Machine-learning estimates, not calculations

estimated r2SCAN+rVV10 predicts that 3C-Ag(100) grown on cubic perovskite RbCaF3(110) (remark: this method failed a lab check: work of separation) has a work of separation of 0.5 J/m².